Machine-learning estimates, not calculations

rutile GeO2, nitrogen replacing an oxygen atom beside chlorine replacing an oxygen atom | ML-HSE06 (remark: shallow levels aren't counted) | +1/0 thermodynamic level (from VBM) 1.68 eV
low quartz (SiO2), Nb at a Si site beside an As atom occupying an O site | estimated HSE06 (remark: shallow levels aren't counted) | ε(+2/+1) − E_V 1.69 eV
monoclinic ZrO2, barium in place of one zirconium atom paired with silicon on the zirconium site | ML-predicted HSE06 | neutral-state association energy 1.8 eV
wurtzite AlN, Ca_Al-Sc_Al complex | ML-estimated HSE06 | pair binding energy (Ca_Al(+1) + Sc_Al(0) → Ca_Al–Sc_Al(+1)) 0.06 eV
rock-salt MgO, nitrogen interstitial beside a B_Mg substitution | ML-HSE06 (remark: shallow levels aren't counted) | position of the +3/+2 level above the VBM 0.97 eV
monoclinic HfO2 [P21/c], one Ag atom in place of a host Hf atom and interstitial N on neighbouring sites | ML-HSE06 (remark: shallow levels aren't counted) | transition level above valence band (-2/-4) 3.56 eV
diamond (C), complex of Te replacing a C atom and a H_i interstitial | surrogate HSE06 | complex binding energy, Te_C(+1) + H_i(0) → Te_C–H_i(+1) 2.82 eV
In0.5Ga0.5As, with In and Ga in alternate (001) planes (the real alloy is mostly random), Zr on Ga's site next to a vacancy of Ga | ML-HSE06 | equilibrium binding energy at the conduction band's bottom 0.97 eV
zinc-blende GaAs, Cl substituting for As paired with a Te_As substitution | ML-estimated HSE06 (remark: shallow levels aren't counted) | thermodynamic charge transition level (+3/+1) from the valence band 0.62 eV
beta-Ga2O3 [C2/m], Be interstitial next to substitutional Ge on the Ga site | ML-estimated HSE06 | binding energy (positive if they attract) (Fermi level at mid-gap) -0.7 eV
alpha-Al2O3 [R-3c], vacancy on the Al site next to the Al vacancy | estimated HSE06 | complex binding energy for total charge -4 -0.17 eV
wurtzite BeO [P63mc], O monovacancy with a single N atom replacing O as its nearest neighbour | ML-estimated HSE06 (remark: shallow levels aren't counted) | E(+2/+1) − E_VBM 1.32 eV
silicon, nearest-neighbour configuration of Y substituting for Si and the Mn interstitial | estimated HSE06 | charge-conserving binding energy for Y_Si(0) + Mn_i(+2) → Y_Si–Mn_i(+2) 1.11 eV
hexagonal GaN, fluorine in place of one nitrogen atom paired with gallium replacing a nitrogen atom | ML-predicted HSE06 (remark: shallow levels aren't counted) | +2/+1 ionization level above the VBM 1.59 eV
hexagonal La2O3, Ge-on-La substitution in the first coordination shell of the N_O substitutional defect | surrogate HSE06 | binding energy with the Fermi level at the conduction band's bottom 0 eV
rhombohedral LaAlO3 [R-3c], W substituting for La as a nearest neighbour of Hf on the La sublattice | surrogate HSE06 (remark: shallow levels aren't counted) | ε(+3/+2) − E_V 2.95 eV
4H-SiC, Ca_C-K_Si pair | ML-estimated HSE06 | binding energy (positive if they attract) (Ca_C(+2) + K_Si(+1) → Ca_C–K_Si(+3)) 3.63 eV
orthorhombic Si2N2O, F-on-N substitution directly beside substitutional Ge on the Si site | ML-estimated HSE06 (remark: shallow levels aren't counted) | transition level above valence band (+2/0) 2.34 eV
HfZrO4 [Pc], nearest-neighbour configuration of one W atom in place of a host Hf atom and interstitial Mn, an ordered alloy | ML-estimated HSE06 | binding energy of the -4 complex 0.84 eV
bixbyite In2O3, one Fe atom in place of a host In atom with Mo occupying one In site as its nearest neighbour | ML-HSE06 | charge-conserving binding energy for Fe_In(0) + Mo_In(+1) → Fe_In–Mo_In(+1) 0.68 eV
β-Si3N4 [P63/m], 1NN complex of interstitial Na with P occupying one Si site | ML-predicted HSE06 | neutral binding energy 3.48 eV
zinc-blende InP [F-43m], As on In's site next to P on In's site | ML-estimated HSE06 | binding energy, neutral complex from neutral partners 0.57 eV
bixbyite Y2O3, interstitial Co atom [-1] | surrogate r2SCAN | migration barrier 1.18 eV
ZnS, interstitial Al atom with charge -1, zinc-blende | ML-estimated r2SCAN | diffusion barrier 1.02 eV